Surrogate-model predictions for materials that may not exist (not simulated directly).

1. In–Ge–Se–S glass (12 at.% In, 10 at.% Ge, 64 at.% Se and 14 at.% S): ML-r2SCAN+rVV10 (remark: a learned potential made the glass) elastic modulus 17.7 GPa
2. WNi<sub>4</sub> in contact with AlSb(110): ML-r2SCAN interface energy 0.49 J/m2
3. Ta<sub>3</sub>N<sub>5</sub>(001) [Cmcm]/GdNbO<sub>4</sub>(010) [C2/c] junction: ML-r2SCAN+rVV10 with HSE06 band edges (remark: 4f levels left out) ΔE<sub>v</sub> (Ta<sub>3</sub>N<sub>5</sub> relative to GdNbO<sub>4</sub>) 2.98 eV
4. AlAs/InAlAs (In fraction 0.5) heterojunction on InP(001): ML-HSE06 + SOC (remark: this method failed a lab check) ΔE<sub>v</sub> (AlAs relative to In<sub>0.5</sub>Al<sub>0.5</sub>As) -0.11 eV
5. crystalline VN on amorphous HfO2: ML-r2SCAN (remark: a learned potential made the glass; this method failed a lab check) effective metal work function 4.07 eV
6. In2 La4 Mg1 [R-3m, #166]: ML-r2SCAN heat of formation -0.38 eV per atom
7. Cu3 La1 Ni5 Pt1 [P4mm, #99]: ML-r2SCAN plasma frequency ω<sub>p</sub> 3.38 eV
8. K3 Si1 Te3 (010) surface [C2/c, #15]: an ML model of the study of adsorption in HSE06+D4 (starting from r2SCAN+rVV10's structures) ΔE<sub>ads</sub>(CO) at the HSE06-D4 level -0.31 eV
9. As4 Mg3 Zn2 [C2/m, #12]: ML-r2SCAN estimated band-gap energy 0.00 eV
10. 1L-BiOI on an Ag(111) electrode: ML-r2SCAN+rVV10 work per unit area to rigidly separate the interface 0.47 J/m2
11. SnIr3O8 [P21/m], (10-1) surface: ML-r2SCAN ΔE_O* (r2SCAN) 2.18 eV
12. N1 Nb13 Zr1 (102) surface [P4/mmm, #123]: an ML model of the study of adsorption in HSE06 (starting from r2SCAN's structures) E<sub>ad</sub> of O using HSE06 -2.79 eV
13. V(110)/Hf-terminated SrHfO<sub>3</sub>(010) interface: ML-r2SCAN+rVV10 with HSE06 band edges Φ<sub>Bn</sub> 1.66 eV
14. Br3 Cs1 Li2 [Immm, #71]: ML-r2SCAN+rVV10 heat of formation -1.85 eV per atom
15. Ho3ErSe2O4 [C2/c], (100) surface: ML-r2SCAN (remark: 4f levels left out) ionization potential 5.65 eV
16. Pt3 S8 Ti3 (11-20) surface [R3m, #160]: ML-RPBE RPBE ΔE<sub>ads</sub>(*N) 0.49 eV
17. Ca4Ta2O9 [P21/c], interstitial O, in the growth that favours it most: ML-r2SCAN with HSE06 band edges (remark: further charges may be stable) formation energy with the Fermi level at midgap 1.73 eV
18. As6 Bi1 K3 S12 [P-3, #147]: ML-r2SCAN and r2SCAN+rVV10 static relative permittivity 12.4
19. Ca1 Na1 P1 Sb1 Zn1 [Cmc2<sub>1</sub>, #36]: ML-r2SCAN+rVV10 heat of formation -0.72 eV per atom
20. As1 O5 Ta1 [P2<sub>1</sub>/c, #14], Se on the As site: ML-r2SCAN with HSE06 band edges (remark: further charges may be stable) acceptor ionization energy (0/-1) 3.58 eV
21. Al2 Sc1 Y1 (001) surface [P4/mmm, #123]: ML-r2SCAN workfunction 3.27 eV
22. PtZn in contact with Si(001), with interfacial C: ML-r2SCAN with HSE06 band edges (remark: this method failed a lab check) Φ<sub>Bn</sub> 0.64 eV
23. Tl(0001) on Sr-ended SrZrO3(010) (orthorhombic perovskite structure): ML-r2SCAN+rVV10 (remark: this method failed a lab check) W<sub>sep</sub> 0.56 J/m2
24. Y2Hf2O5Se2 [I4/mmm], Ta on Y's site: ML-r2SCAN with HSE06 band edges (remark: further charges may be stable) acceptor ionization energy (0/-1) 2.86 eV